Estimates only: a machine-learned model predicted what each named method would give, and no value below is a calculation or measurement. Some random noise has been added.

ML-estimated HSE06 neutral-interstitial binding energy for diamond cubic Si (Fd-3m) containing B at an interstitial site attached to a single Be3V defect: about 3.0 eV.
Estimated pairing energy for neutral pair from neutral constituents (energy released on pairing) for a pair made of the tungsten interstitial and fluorine incorporated on the silicon sublattice in zinc-blende Si0.5Ge0.5 (ordered alloy) (ML-estimated HSE06): 2.1 eV.
The short answer is that the ML-estimated HSE06 sequential binding energy (energy with which the preformed neutral cluster holds one further neutral interstitial) for the defect in diamond-cubic germanium (Fd-3m, #227) made by adding C at an interstitial site to the N2V cluster is 3.1 eV.
The ML-estimated HSE06 value of the overall binding energy for a vacancy whose nearest neighbours include two Al and one Be in diamond cubic Si (remark: all defects neutral) is 4.2 eV.
